Estimates for ideal, clean interfaces

We ran ML-predicted r2SCAN+rVV10 on the WC-type ZrTe(10$\bar{1}$1)/orthorhombic NiSi(111) interface and found that its work of separation is 2.77 J/m².
When the face-centered cubic Ac(100)/hexagonal V$_2$AlC(0001) interface is calculated with ML-predicted r2SCAN+rVV10, the work of separation is 2.56 J/m².
When the NaCl-type InTe(100)/tetragonal GeO$_2$(100) interface is calculated with ML-predicted r2SCAN+rVV10 (remark: this method failed a lab check: work of separation), the work of separation is 0.52 J/m².
When P6/mmm NdGa2(10-11) on R-3m Ti5Al2C3(0001) is calculated with ML-predicted r2SCAN+rVV10, the work of separation is 3.11 J/m².